These calculated values have been blurred a little, so none is exact

Q: What does approximate hybrid DFT (HSE06) give for a C atom occupying a N lattice site paired with a Mg atom occupying a B lattice site in hexagonal BN?
A: The pairing energy (positive = bound) for (C$_{\mathrm{N}}$–Mg$_{\mathrm{B}}$)$^{1+}$ formed from C$_{\mathrm{N}}^{0}$ + Mg$_{\mathrm{B}}^{1+}$ is 1.18 eV.

Task: estimate the approximate hybrid DFT (HSE06) result for a Cd atom occupying a Ga lattice site paired with a Li atom occupying a Ga lattice site in wurtzite GaN.
Answer: pairing energy (positive = bound) for (Cd$_{\mathrm{Ga}}$–Li$_{\mathrm{Ga}}$)$^{3-}$ formed from Cd$_{\mathrm{Ga}}^{1-}$ + Li$_{\mathrm{Ga}}^{2-}$ -1.43 eV

Q: What does approximate hybrid DFT (HSE06) give for an O atom occupying a N lattice site paired with an Y atom occupying an Al lattice site in w-AlN?
A: The pairing energy (positive = bound) for neutral defects is 1.03 eV.

Q: What does approximate hybrid DFT (HSE06) give for a Mg atom occupying a Hf lattice site paired with Li in an interstitial position in monoclinic HfO$_2$ (space group P2$_1$/c)?
A: The pairing energy (positive = bound) for neutral defects is 5.02 eV.

Q: What does approximate hybrid DFT (HSE06) give for Mg on Ti's site next to a vacancy of O in tetragonal SrTiO3 (space group I4/mcm) (remark: sensitive to the host's soft mode; the perfect host can distort, which the reference lacks; the host may rearrange around Mg_Ti(0))?
A: The pairing energy (positive = bound) for neutral defects is 5.1 eV.

Task: estimate the approximate hybrid DFT (HSE06) result for a C atom occupying an Al lattice site paired with a vacancy on the Al sublattice in alpha-Al$_2$O$_3$ (space group R-3c) (remark: v_Al(+3) can rearrange into a lower defect; the host may rearrange around v_Al(+3); v_Al can rearrange into a lower defect).
Answer: pairing energy (positive = bound) for Fermi level at the valence band maximum -0.51 eV

Q: What does approximate hybrid DFT (HSE06) give for a La atom occupying a Zr lattice site paired with a La atom occupying a Zr lattice site in ZrSiO$_4$ (space group I4$_1$/amd)?
A: The pairing energy (positive = bound) for Fermi level at the host's own trapped electron's level is -0.46 eV.

Task: estimate the approximate hybrid DFT (HSE06) result for a Mg atom occupying a Ga lattice site paired with a Si atom occupying a Ga lattice site in monoclinic Ga$_2$O$_3$.
Answer: pairing energy (positive = bound) for neutral defects 3.91 eV

Task: estimate the approximate hybrid DFT (HSE06) result for a Cl atom occupying a C lattice site paired with a vanadium atom occupying a Si lattice site in 4H-SiC.
Answer: pairing energy (positive = bound) for (Cl$_{\mathrm{C}}$–vanadium$_{\mathrm{Si}}$)$^{1-}$ formed from Cl$_{\mathrm{C}}^{0}$ + vanadium$_{\mathrm{Si}}^{1-}$ 1.49 eV

Q: What does approximate hybrid DFT (HSE06) give for a vacancy on the Hf sublattice paired with a vacancy on the O sublattice in ordered Hf$_{0.5}$Zr$_{0.5}$O$_2$ (space group Pc) (chemically ordered alloy) (remark: v_Hf can rearrange into a lower defect)?
A: The pairing energy (positive = bound) for (V$_{\mathrm{Hf}}$–V$_{\mathrm{O}}$)$^{2-}$ formed from V$_{\mathrm{Hf}}^{4-}$ + V$_{\mathrm{O}}^{2+}$ is 3.19 eV.

Task: estimate the approximate hybrid DFT (HSE06) result for a C atom occupying a P lattice site paired with a Se atom occupying a P lattice site in zincblende InP.
Answer: pairing energy (positive = bound) for (C$_{\mathrm{P}}$–Se$_{\mathrm{P}}$)$^{0}$ formed from C$_{\mathrm{P}}^{1-}$ + Se$_{\mathrm{P}}^{1+}$ 0.63 eV

Q: What does approximate hybrid DFT (HSE06) give for Si on In's site next to Sn on In's site in bixbyite In2O3 (space group Ia-3)?
A: The pairing energy (positive = bound) for Fermi level in the middle of the gap is -0.41 eV.

Q: What does approximate hybrid DFT (HSE06) give for a F atom occupying an O lattice site paired with a Ge atom occupying a Zr lattice site in monoclinic ZrO$_2$ (space group P2$_1$/c)?
A: The pairing energy (positive = bound) for (F$_{\mathrm{O}}$–Ge$_{\mathrm{Zr}}$)$^{1-}$ formed from F$_{\mathrm{O}}^{1+}$ + Ge$_{\mathrm{Zr}}^{2-}$ is 0.25 eV.

Q: What does approximate hybrid DFT (HSE06) give for a F atom occupying an O lattice site paired with a Sb atom occupying a Sn lattice site in rutile SnO$_2$ (space group P4$_2$/mnm)?
A: The pairing energy (positive = bound) for neutral defects is -0.38 eV.

Q: What does approximate hybrid DFT (HSE06) give for a Li atom occupying a Zn lattice site paired with H in an interstitial position in zincite (ZnO) (remark: a level of Li_Zn(0) may be missing; Li_Zn probably holds its hole too weakly here)?
A: The pairing energy (positive = bound) for Fermi level at the valence band maximum is 1 eV.

Q: What does approximate hybrid DFT (HSE06) give for a Sc atom occupying a Mg lattice site paired with H in an interstitial position in periclase (MgO)?
A: The pairing energy (positive = bound) for (Sc$_{\mathrm{Mg}}$–H$_{\mathrm{i}}$)$^{0}$ formed from Sc$_{\mathrm{Mg}}^{1+}$ + H$_{\mathrm{i}}^{1-}$ is 1.41 eV.